Estimated by a model fitted to DFT

Sc5Si3(10-10)/MgSe(100) by surrogate r2SCAN+rVV10 (remark: this method failed a lab check: work of separation) -> work of separation 1.36 J/m²
Cu6Sn5(100)/Ti5Te4(110) by surrogate r2SCAN+rVV10 -> work of separation 0.89 J/m²
Nb3Pt(110)/LaOF(100) by surrogate r2SCAN+rVV10 (remark: this method failed a lab check: work of separation) -> work of separation 1.92 J/m²
BeTe(110)/LiAlSi(100) by surrogate r2SCAN+rVV10 -> work of separation 0.91 J/m²
I4/mmm Pa(110) on R-3c Zr3O(0001) by surrogate r2SCAN+rVV10 -> work of separation 3.71 J/m²
hexagonal Co(0001)/LaOBr(001) by surrogate r2SCAN+rVV10 (remark: this method failed a lab check: work of separation) -> work of separation 0.37 J/m²
Cmcm BaZnOS(110) on P21/c Bi2O3(010) by surrogate r2SCAN+rVV10 -> work of separation 0.97 J/m²
NiSb(10-10)/LiCl(100) by surrogate r2SCAN+rVV10 (remark: this method failed a lab check: work of separation) -> work of separation 0.23 J/m²